HfSc4Fe4Ge4C2 (space group C222, orthorhombic) | ML-DFT-r2SCAN (remark: without LO-TO splitting) | highest Γ-point phonon frequency 738 1/cm
niobium germanide NbGe3 (space group Pm-3m, cubic) | ML-r2SCAN+rVV10 | bulk modulus B0 128 GPa
F-43m CdS (110)/P4/mmm MnPt (110) stack, lattice match 3 | ML-r2SCAN+rVV10 (remark: this method failed a lab check) | W_sep 1.70 J/m2
Cr-doped Ir at 550 K | ML-DFT-r2SCAN | free energy of grain boundary segregation -0.12 eV
(0001) ζ-V4C3 surface | ML-DFT-r2SCAN | γ_surf 2.71 J/m2
Sr3Ca2Si2N6 (space group C2/c, monoclinic), V_N center, in the growth that favours it most | ML-r2SCAN with HSE06 band edges (remark: further charges may be stable) | midgap formation energy 0.71 eV
amorphous LaGaO3 on GaN | ML-r2SCAN with hybrid band edges (remark: a learned potential made the glass; this method failed a lab check) | CBO (barrier for electrons) 1.30 eV
amorphous P39Si25S31Te5 | ML-r2SCAN+rVV10 (remark: a learned potential made the glass) | ρ 2.52 g/cm³